interface of In$_{0.1875}$Al$_{0.125}$Ga$_{0.6875}$As$_{0.9375}$P$_{0.0625}$ with AlSb$_{0.25}$As$_{0.75}$ grown on GaAs(001); ML-HSE06 with spin–orbit coupling (remark: this method failed a lab check); VBM of In$_{0.1875}$Al$_{0.125}$Ga$_{0.6875}$As$_{0.9375}$P$_{0.0625}$ relative to AlAs$_{0.75}$Sb$_{0.25}$ 0.03 eV
Mg$_{0.56}$Si$_{0.44}$O$_{x}$N$_{y}$ glass (N/(N+O) = 0.36); ML-DFT-HSE06 (remark: a learned potential made the glass); estimated band gap including tail states 3.96 eV
Pt$_{2}$FeZr$_{6}$ [Amm2]; ML-DFT-r2SCAN; formation energy -0.51 eV/atom
amorphous As29Ge10S50Se11; ML-DFT-HSE06 (remark: a learned potential made the glass); estimated electronic gap not counting tail states 2.71 eV
Ni$_{3}$Pr$_{3}$Sb$_{4}$ (110) [I$\bar{4}$3d]; ML-RPBE; adsorption energy of atomic hydrogen at the GGA-RPBE level -0.43 eV
AlZr$_{2}$ (213) [I4/mmm]; ML-r2SCAN+rVV10; work function Φ 3.78 eV
ScCu$_{2}$Ga/GaAs(001) Schottky junction; ML-r2SCAN with HSE06 band edges (remark: this method failed a lab check); n-type SBH 0.29 eV
WZrCu$_{6}$S$_{8}$ [F$\bar{4}$3m]; ML-r2SCAN+rVV10; average linear thermal expansivity at T = 300 K 13.1 ppm/°C
La$_{4}$AsSeS$_{2}$ [P2/m]; ML-r2SCAN+rVV10; estimated electronic band gap 0.00 eV
Ga$_{2}$SrS$_{4}$ (010) [Cccm], from the bulk band edges; ML-r2SCAN+rVV10; ionisation energy 4.62 eV
Ga$_{4}$AgRhY$_{2}$ [Amm2]; ML-DFT-r2SCAN; estimated electronic band gap 0.00 eV
HgMgGeSe4 [P21/m]; ML-r2SCAN+rVV10; hole effective mass 0.74 m_e
Ba$_{3}$SnO(110) grown on Sr$_{2}$TiO$_{4}$(001); ML-r2SCAN+rVV10 (remark: this method failed a lab check); interfacial work of separation 0.62 J m⁻²
TaSe$_{3}$(001)/LaLuO$_{3}$(100); ML-r2SCAN+rVV10 with HSE06 band edges (remark: this method failed a lab check); n-type SBH 4.26 eV
MgCu$_{2}$GeTe$_{2}$S$_{2}$ [P1]; ML-DFT-r2SCAN; clamped-ion permittivity ε$_{∞}$ computed with the r2SCAN functional 9.6
Au$_{4}$ReW$_{7}$ [P4/mmm]; ML-DFT-r2SCAN; shear elastic modulus 89 GPa
1L-MoSe$_{2}$ in contact with NbS$_{2}$; ML-r2SCAN+rVV10 with HSE06 band edges (remark: this method failed a lab check); n-type SBH 1.76 eV
C$_{7}$H$_{6}$Cl$_{3}$NO [P2$_{1}$2$_{1}$2$_{1}$], vacancy-mediated Cl self-diffusion, ion charge: 2, path: the easiest; ML-r2SCAN on a learned potential's paths; E$_{m}$ 0.73 eV
PtHo$_{4}$Ge [P4/mcc]; ML-DFT-r2SCAN (remark: 4f levels left out); estimated electronic band gap 0.00 eV
SrSi$_{2}$O$_{5}$ [Pnma], vacancy-mediated Sr self-diffusion, ion charge: 2, path: the easiest; ML-HSE06 on a learned potential's paths; E$_{m}$ 1.83 eV
C$_{22}$H$_{12}$S$_{2}$ [P1]; ML-r2SCAN+rVV10; electron effective mass 3.9 m_e
Hg$_{7}$Zn$_{2}$Ca$_{4}$O$_{13}$ [I$\bar{4}$2m], vacancy-mediated Zn self-diffusion, ion charge: 2, path: the easiest; ML-r2SCAN on a learned potential's paths; E$_{m}$ 1.57 eV
InZnAc$_{2}$ [C2/c]; ML-DFT-r2SCAN; estimated electronic band gap 0.00 eV
I4mm Pb2ZrTiO6(100) [perovskite (110)] on I4/mmm XeF2(101); ML-r2SCAN+rVV10 (remark: this method failed a lab check); interfacial work of separation 1.07 J m⁻²